Provenance: each value below was estimated by a machine-learned model emulating the named method, and none was calculated or measured. Some random noise has been added.

At the ML-predicted r2SCAN level, the segregation energy (minimum dopant energy over interface sites minus its energy within the semiconductor) for Sb at a site normally held by Si in the interfacial region of NiZn/Si(001) (remark: an idealized interface) is about -0.7 eV.
For reference, the ML-predicted r2SCAN bulk-to-interface transfer energy (dopant energy at the best interface site minus that in the semiconductor) for a single W interstitial in the interfacial region of ZrGe/Si(001) (remark: an idealized interface) is -2.41 eV.
The ML-predicted r2SCAN result for the interface segregation energy (referenced to the dopant inside the semiconductor, negative if the best interface site attracts it) of ScGa (relaxed from COD 2310243) on SiGe(110) with the In_Si substitutional defect at the interface (remark: an idealized interface) is -1.11 eV.
The ML-predicted r2SCAN prediction for the interface segregation energy of Al substituting for Si at the interface that Si(111) forms with NiGa (remark: an idealized interface) is -1.2 eV.
[ML-predicted r2SCAN] The dopant segregation energy (positive if the dopant prefers the semiconductor interior to every interface site) for amorphous Y0.8Ta0.2O1.7 on SiGe3(001) with the Al-on-Si substitution at the interface (remark: an idealized interface; a learned potential made the glass) is -0.59 eV.
What does ML-predicted r2SCAN give for the dopant segregation energy (best interface site relative to the semiconductor interior, negative if the interface is preferred) of an interstitial Hf atom at the boundary between SiGe(001) and a film of Al (remark: an idealized interface)? -3.10 eV.
The predicted segregation energy (dopant energy at the best interface site minus that inside the semiconductor) for an interface between ZrGe (FeB type) and Ge(111) containing the S_i defect (remark: an idealized interface), using ML-predicted r2SCAN, is -1.42 eV.
Entry for an interface between Nb3Pt (relaxed from COD 1538015) and Si(110) containing an interstitial Li atom (remark: an idealized interface): ML-predicted r2SCAN segregation energy (best interface site versus semiconductor bulk, negative values favour pile-up) = about -0.4 eV.
For reference, the ML-predicted r2SCAN segregation energy (minimum dopant energy over interface sites minus its energy within the semiconductor) for a single Zr interstitial at an interface site in the W (bcc)/Ge(001) stack (remark: an idealized interface) is -2.3 eV.
Result for a single Pt interstitial located at the SiGe(001)/Yb boundary (remark: an idealized interface), ML-predicted r2SCAN level, dopant segregation energy: -3.38 eV.
Evaluating the segregation energy for Be substituting for Si sitting between the WGe2 (MoSi2 type) film and the Si(001) surface (remark: an idealized interface) with ML-predicted r2SCAN gives -1.37 eV.
For a system consisting of the Sc interstitial at the YGe/Si(110) interface (remark: an idealized interface), the ML-predicted r2SCAN segregation energy (best interface site versus semiconductor bulk, negative values favour pile-up) is -1.8 eV.
When a single Hf interstitial at the VRh/Ge(001) interface (remark: an idealized interface) is treated with ML-predicted r2SCAN, the dopant segregation energy (positive if the dopant prefers the semiconductor interior to every interface site) is -3.7 eV.
[ML-predicted r2SCAN] The interfacial dopant segregation energy for the S_Ge substitutional defect at the interface of Ge(001) with an overlayer of ZrGe2 (C49) (remark: an idealized interface) is -3.06 eV.
